Neural-network predictions for real and hypothetical materials (not simulated directly)

The (202̄1) face of Ca₄CuP₃ (P6₃/mmc, no. 194) was studied in ML-DFT-r2SCAN, where its surface energy σ equals 0.89 J/m². Within ML-DFT-r2SCAN, the (3 1 0) face of Hf₃P (P4₂/n, no. 86) is found to have a surface energy σ of 2.15 J/m². Within ML-DFT-r2SCAN, the (101̄0) face of CaPbB₂Te₅ (P3m1, no. 156) is found to have a surface energy σ of 0.21 J/m². The (0001) face of CuC₅ (R3̄m, no. 166) was studied in ML-r2SCAN+rVV10, where its surface energy σ equals 0.25 J/m². Within ML-r2SCAN+rVV10, the (001) surface of FeGa2S4 (I-4) is found to have a surface energy σ of 0.78 J/m². The (001) surface of LaIrO3 (Cmcm) was studied in ML-r2SCAN+U, where its surface energy σ equals 1.55 J/m². The (100) surface of WSb2O6 (P21) was studied in ML-DFT-r2SCAN, where its surface energy σ equals 0.45 J/m². The (1 0 0) face of Ni₅HfC₄ (C2/m, no. 12) was studied in ML-r2SCAN+rVV10, where its surface energy σ equals 1.86 J/m².